{"compound": "P6₃/mmc Zn(0001)/Pbam Pb₃O₄(110) interface", "method": "ML-r²SCAN+rVV10", "remark": "this method failed a lab check", "W_sep [J m-2]": 0.6}
{"compound": "P63/mmc C(0001) on R-3m CuAlO2(01-12)", "method": "ML-r²SCAN+rVV10", "remark": "this method failed a lab check", "W_sep [J m-2]": 0.4}
{"compound": "C2/m HgCdO2(11-1) on P212121 BaSiO3(001)", "method": "ML-r²SCAN+rVV10", "remark": "this method failed a lab check", "W_sep [J m-2]": 0.7}
{"compound": "P4/mmm TiAl(110)/Fm3̄m CaO(100) interface", "method": "ML-r²SCAN+rVV10", "remark": "this method failed a lab check", "W_sep [J m-2]": 1.0}
{"compound": "Pnma TiSi(001) on Pnma MoO3(100)", "method": "ML-r²SCAN+rVV10", "remark": "this method failed a lab check", "W_sep [J m-2]": 1.9}
{"compound": "P4/nmm TaMoN(001) on Pnnm InS(010)", "method": "ML-r²SCAN+rVV10", "remark": "this method failed a lab check", "W_sep [J m-2]": 1.4}
{"compound": "Pnma LaAsTe(100) on R-3m RbHoS2(0001)", "method": "ML-r²SCAN+rVV10", "remark": "this method failed a lab check", "W_sep [J m-2]": 0.9}
{"compound": "Fm3̄m LiF(100)/Pm3̄m SrTiO₃(110) interface", "method": "ML-r²SCAN+rVV10", "remark": "this method failed a lab check", "W_sep [J m-2]": 0.5}
{"compound": "P2₁3 CoSi(100)/P3̄m1 SrZn₂As₂(0001) interface", "method": "ML-r²SCAN+rVV10", "remark": "this method failed a lab check", "W_sep [J m-2]": 1.6}
{"compound": "I4/mcm SrS2(001) on P4/nmm PbClF(001), fit 2", "method": "ML-r²SCAN+rVV10", "remark": "this method failed a lab check", "W_sep [J m-2]": 0.5}
{"compound": "F4̄3m SiC(110)/P2/c InTaO₄(010) interface", "method": "ML-r²SCAN+rVV10", "remark": "this method failed a lab check", "W_sep [J m-2]": 2.4}
{"compound": "Fm3̄m ZrB₁₂(111)/P3̄m1 ZrTe₂(0001) interface", "method": "ML-r²SCAN+rVV10", "remark": "this method failed a lab check", "W_sep [J m-2]": 0.7}
{"compound": "I4/m Ti₄O₅(100)/P4/nmm LaSF(001) interface", "method": "ML-r²SCAN+rVV10", "remark": "this method failed a lab check", "W_sep [J m-2]": 1.4}
{"compound": "I4/mmm MoSi2(001) on Pm-3m LaB6(111)", "method": "ML-r²SCAN+rVV10", "remark": "this method failed a lab check", "W_sep [J m-2]": 2.0}
{"compound": "Fm-3m ScSe(100) on F-43m BP(110)", "method": "ML-r²SCAN+rVV10", "remark": "this method failed a lab check", "W_sep [J m-2]": 1.4}
{"compound": "C2/m Pt₃Si(111̄)/Fm3̄m LiI(100) interface", "method": "ML-r²SCAN+rVV10", "remark": "this method failed a lab check", "W_sep [J m-2]": 0.6}
{"compound": "I-42d CuBSe2(101) on P63/m Si3N4(0001), fit 2", "method": "ML-r²SCAN+rVV10", "remark": "this method failed a lab check", "W_sep [J m-2]": 1.7}
{"compound": "P31c Si₃N₄(101̄0)/Fdd2 TiP₂S₆(110) interface", "method": "ML-r²SCAN+rVV10", "remark": "this method failed a lab check", "W_sep [J m-2]": 0.9}
{"compound": "Fm3̄m Rh(100)/P6₃mc AlN(112̄0) interface, fit 3", "method": "ML-r²SCAN+rVV10", "remark": "this method failed a lab check", "W_sep [J m-2]": 2.7}
{"compound": "Fm3̄m BaS(100)/R3̄m RbNdO₂(0001) interface", "method": "ML-r²SCAN+rVV10", "remark": "this method failed a lab check", "W_sep [J m-2]": 0.2}
{"compound": "C2/c Nb₂O₅(111)/Cmcm MgTi₂O₅(001) interface", "method": "ML-r²SCAN+rVV10", "remark": "this method failed a lab check", "W_sep [J m-2]": 1.3}
{"compound": "I4̄2m Ag₂BaGeS₄(100)/I4̄2d CuInSe₂(110) interface, fit 2", "method": "ML-r²SCAN+rVV10", "remark": "this method failed a lab check", "W_sep [J m-2]": 0.5}
{"compound": "P4₂/mnm RuO₂(110)/P6₃mc InN(112̄0) interface", "method": "ML-r²SCAN+rVV10", "remark": "this method failed a lab check", "W_sep [J m-2]": 1.5}
{"compound": "P4/mmm PdHg(110)/F4̄3m BAs(110) interface", "method": "ML-r²SCAN+rVV10", "remark": "this method failed a lab check", "W_sep [J m-2]": 1.4}
{"compound": "Pm3̄m PdCu₃(111)/Fm3̄m CsH(111) interface", "method": "ML-r²SCAN+rVV10", "remark": "this method failed a lab check", "W_sep [J m-2]": 0.5}
{"compound": "Ia3̄ Lu₂O₃(110)/Pnma YScO₃(100) interface", "method": "ML-r²SCAN+rVV10", "remark": "this method failed a lab check", "W_sep [J m-2]": 1.9}
{"compound": "Pmn2₁ WTe₂(001)/I4₁/amd ThCl₄(101) interface", "method": "ML-r²SCAN+rVV10", "remark": "this method failed a lab check", "W_sep [J m-2]": 0.2}
{"compound": "P6₃/mmc La(0001)/I4/mmm ZrH₂(101) interface, fit 2", "method": "ML-r²SCAN+rVV10", "remark": "this method failed a lab check", "W_sep [J m-2]": 2.0}
{"compound": "Pm-3m PrCd(110) on F-43m ZnSe(110)", "method": "ML-r²SCAN+rVV10", "remark": "this method failed a lab check", "W_sep [J m-2]": 1.5}
{"compound": "Fm3̄m TiC(100)/I4/mmm Ba₂PbO₄(110) interface", "method": "ML-r²SCAN+rVV10", "remark": "this method failed a lab check", "W_sep [J m-2]": 1.4}
{"compound": "Fm3̄m Pd(100)/P6₃/mmc MnSb(101̄1) interface", "method": "ML-r²SCAN+rVV10", "remark": "this method failed a lab check", "W_sep [J m-2]": 3.4}
{"compound": "I4₁/amd TaBO₄(100)/I4̄2d CuAlS₂(101) interface", "method": "ML-r²SCAN+rVV10", "remark": "this method failed a lab check", "W_sep [J m-2]": 0.9}